Estimated by a model fitted to DFT

ML-predicted r2SCAN+rVV10 gives the interface between Zr(0001) and CaZrO₃(001) (orthorhombic perovskite structure) (remark: this method failed a lab check: a work of adhesion's change between two substrates) a W_sep of 2.2 J/m².

ML-predicted r2SCAN+rVV10 gives the hexagonal CrSb(101̄0)/hexagonal Mg(0001) interface a W_sep of 1.4 J/m².

ML-predicted r2SCAN+rVV10 gives the hexagonal Ho(101̄0)/trigonal BaMg₂As₂(0001) interface (remark: this method failed a lab check: work of separation) a W_sep of 1.5 J/m².

ML-predicted r2SCAN+rVV10 predicts that the tetragonal Mo₂N(100)/orthorhombic VB(111) interface has a W_sep of 4.3 J/m².

ML-predicted r2SCAN+rVV10 predicts that Fm-3m Al(111) on Pnnm CrB4(001) has a W_sep of 3.2 J/m².

ML-predicted r2SCAN+rVV10 gives the orthorhombic HfSi(001)/tetragonal Mo₂N(101) interface a W_sep of 3.9 J/m².

ML-predicted r2SCAN+rVV10 gives the cubic HoTl(110)/cubic LaMg₃(111) interface a W_sep of 1.8 J/m².

ML-predicted r2SCAN+rVV10 gives the tetragonal Ga₂AsP(100) [zincblende (110)]/cubic KBr(100) interface a W_sep of 0.2 J/m².

ML-predicted r2SCAN+rVV10 gives the interface between TiN(001) and LiGaO₂(010) (β-NaFeO2 structure) (remark: this method failed a lab check: a work of adhesion's change between two substrates) a W_sep of 1.3 J/m².

ML-predicted r2SCAN+rVV10 predicts that the hexagonal Co(0001)/monoclinic PbTi₃O₇(001) interface (remark: this method failed a lab check: work of separation) has a W_sep of 1.6 J/m².

ML-predicted r2SCAN+rVV10 predicts that the hexagonal Zr₅Si₃(101̄0)/tetragonal MgSiAs₂(110) interface (remark: this method failed a lab check: work of separation) has a W_sep of 2.5 J/m².

ML-predicted r2SCAN+rVV10 predicts that the trigonal SnS₂(0001)/hexagonal MoS₂(0001) interface has a W_sep of 0.3 J/m².